Machine-learning estimates, not calculations

* P63/mmc Mg(10-10) on F-43m SiC(111)B: estimated r2SCAN+rVV10 (remark: this method failed a lab check: work of separation) work of separation 2.88 J/m²